# Learned estimates of DFT results for known or invented materials (not first-principles results)

ML-r2SCAN+rVV10 run on a-(Al2O3)0.57(B2O3)0.34(Nb2O5)0.09 (remark: a learned potential made the glass) finished: formation energy = -2.93 eV/atom
ML-r2SCAN+rVV10 run on a-(Ga2O3)0.205(SnO2)0.41(ZnO)0.386 (remark: a learned potential made the glass) finished: formation energy = -1.79 eV/atom
ML-r2SCAN+rVV10 run on a-Ge12Si37Se51 (remark: a learned potential made the glass) finished: formation energy = -0.22 eV/atom
ML-r2SCAN+rVV10 run on a-(ZrO2)0.85(SiO2)0.15 (remark: a learned potential made the glass) finished: formation energy = -3.55 eV/atom
ML-r2SCAN+rVV10 run on a-Si16C52N10H22 (at.%, 2.018 g/cm3) (remark: a learned potential made the glass) finished: formation energy = 0.09 eV/atom
ML-r²SCAN run on amorphous W72Pd20Cu8 alloy (remark: a learned potential made the glass) finished: formation energy = 0.37 eV/atom
ML-r2SCAN+rVV10 run on a-Ta31Ge32Se37 (remark: a learned potential made the glass) finished: formation energy = -0.39 eV/atom
ML-r2SCAN+rVV10 run on a-Zr25Te75 (at.%) (remark: a learned potential made the glass) finished: formation energy = -0.41 eV/atom
ML-r²SCAN run on amorphous Co82Ge5B13 alloy (remark: a learned potential made the glass) finished: formation energy = 0.06 eV/atom
ML-r2SCAN+rVV10 run on a-(La2O3)0.414(ZrO2)0.438(Nb2O5)0.148 (remark: a learned potential made the glass) finished: formation energy = -3.59 eV/atom
ML-r2SCAN+rVV10 run on a-Si52H48 (at.%, 1.891 g/cm3) (remark: a learned potential made the glass) finished: formation energy = 0.18 eV/atom
ML-r2SCAN+rVV10 run on a-(SiO2)0.684(Na2O)0.23(P2O5)0.086 (remark: a learned potential made the glass) finished: formation energy = -2.72 eV/atom
ML-r2SCAN+rVV10 run on amorphous Al56Si36B8 oxide (remark: a learned potential made the glass) finished: formation energy = -3.03 eV/atom
ML-r2SCAN+rVV10 run on amorphous Mo59Y32La9 oxynitride with 32% N (remark: a learned potential made the glass) finished: formation energy = -2.45 eV/atom
ML-r2SCAN+rVV10 run on a-Ta57N43 (2.403 g/cm3) (remark: a learned potential made the glass) finished: formation energy = -0.82 eV/atom
ML-r2SCAN+rVV10 run on a-(HfO2)0.554(SiO2)0.421(Al2O3)0.026 (remark: a learned potential made the glass) finished: formation energy = -3.35 eV/atom